amorphous S52Al48 oxynitride with 19% N
functional: ML-r2SCAN with HSE06's shift
remark: a learned potential made the glass; this method failed a lab check
predicted Tauc gap: 5.44 eV

amorphous Ca48Mo44B8 oxynitride with 45% N
functional: ML-r2SCAN with HSE06's shift
remark: a learned potential made the glass; this method failed a lab check
predicted Tauc gap: 3.41 eV

amorphous Al37Mo36Ca27 oxide
functional: ML-r2SCAN with HSE06's shift
remark: a learned potential made the glass; this method failed a lab check
predicted Tauc gap: 4.34 eV

Si37.3W3.7O5.9N53.1 glass
functional: ML-r2SCAN with HSE06's shift
remark: a learned potential made the glass; this method failed a lab check
predicted Tauc gap: 3.62 eV

amorphous K52Sr17Lu17Ti14 oxide
functional: ML-r2SCAN with HSE06's shift
remark: a learned potential made the glass; this method failed a lab check
predicted Tauc gap: 4.07 eV

aluminum-tellurium-selenium glass (41 at.% Al, 21 at.% Te and 38 at.% Se)
functional: ML-r2SCAN with HSE06's shift
remark: a learned potential made the glass; this method failed a lab check
predicted Tauc gap: 2.05 eV

indium-silicon-tellurium glass (18 at.% In, 17 at.% Si and 65 at.% Te)
functional: ML-r2SCAN with HSE06's shift
remark: a learned potential made the glass; this method failed a lab check
predicted Tauc gap: 1.03 eV

amorphous Mo62Mg14B14Ti10 oxynitride with 46% N
functional: ML-r2SCAN with HSE06's shift
remark: a learned potential made the glass; this method failed a lab check
predicted Tauc gap: 3.00 eV

Si27.9Ba10.9O50.2N11 glass
functional: ML-r2SCAN with HSE06's shift
remark: a learned potential made the glass; this method failed a lab check
predicted Tauc gap: 5.32 eV

arsenic-antimony-tellurium glass (44 at.% As, 8 at.% Sb and 48 at.% Te)
functional: ML-r2SCAN with HSE06's shift
remark: a learned potential made the glass; this method failed a lab check
predicted Tauc gap: 0.65 eV

Hf21.1Y14.7O64.2 glass
functional: ML-r2SCAN with HSE06's shift
remark: a learned potential made the glass; this method failed a lab check
predicted Tauc gap: 5.49 eV

Sc19.8Hf16.8O63.4 glass
functional: ML-r2SCAN with HSE06's shift
remark: a learned potential made the glass; this method failed a lab check
predicted Tauc gap: 5.42 eV

Ti12Ta10.7La10.7O66.7 glass
functional: ML-r2SCAN with HSE06's shift
remark: a learned potential made the glass; this method failed a lab check
predicted Tauc gap: 4.47 eV

amorphous Si92Ta8 oxide
functional: ML-r2SCAN with HSE06's shift
remark: a learned potential made the glass; this method failed a lab check
predicted Tauc gap: 6.15 eV

amorphous In29Te71
functional: ML-r2SCAN with HSE06's shift
remark: a learned potential made the glass; this method failed a lab check
predicted Tauc gap: 0.84 eV

Hf16.5La12.1Zr8.1O55N8.2 glass
functional: ML-r2SCAN with HSE06's shift
remark: a learned potential made the glass; this method failed a lab check
predicted Tauc gap: 3.99 eV